# Approximate values from a learned model for possibly hypothetical materials (not calculations)

Co3IrSe6 [R3, No. 146] by ML-hybrid DFT (HSE06) => estimated E_gap 0.1 eV
LiO16Re2RuSi2 [P1, No. 1] by ML-hybrid DFT (HSE06) => estimated E_gap 2.5 eV
Ca3F12NaRb4 [Im-3m, No. 229] by ML-hybrid DFT (HSE06) => estimated E_gap 0.0 eV
CuTi12Zn3 [P4/mmm, No. 123] by ML-hybrid DFT (HSE06) => estimated E_gap 0.0 eV
AlInS4Zn [Imma, No. 74] by ML-QSGW => estimated E_gap 3.7 eV
CsKBe2As2 [P63/mmc] by ML-GW (G0W0@r2SCAN) => estimated E_gap 2.1 eV
CdF4H2 [Fddd, No. 70] by ML-hybrid DFT (HSE06) => estimated E_gap 7.1 eV
Hg2Al4GeSiAs8 [C2] by an ML model of an optimally tuned hybrid with spin-orbit coupling => estimated E_gap 1.5 eV
YZnCl5 [C2/c] by ML-hybrid DFT (HSE06) => estimated E_gap 5.6 eV
CeNiS4Sc3Se4Sr [P2_1/m, No. 11] by ML-hybrid DFT (HSE06) => estimated E_gap 1.6 eV
MnSn2V8WO28 [P-1] by ML-hybrid DFT (HSE06) => estimated E_gap 1.9 eV
Ba2BiSbSn [Pmmn, No. 59] by ML-hybrid DFT (HSE06) => estimated E_gap 0.0 eV
SrInAsTe [F-43m] by ML-hybrid DFT (HSE06) => estimated E_gap 0.6 eV
Ca3Cu12FeO48W16 [Cm, No. 8] by ML-hybrid DFT (HSE06) => estimated E_gap 1.4 eV
Ba2Cs2S2Se4U [P-1, No. 2] by ML-GW (G0W0@HSE06) => estimated E_gap 2.5 eV
Bi4Te5 [C2/m, No. 12] by ML-HSE06+D3 => estimated E_gap 0.0 eV